Estimated by a model fitted to DFT

surrogate HSE gives As on Si's site next to interstitial Cu in diamond cubic Si (Fd-3m) a pair binding energy (positive means attraction) for As_Si• + Cuᵢ× → (As_Si-Cuᵢ)• of 0.04 eV.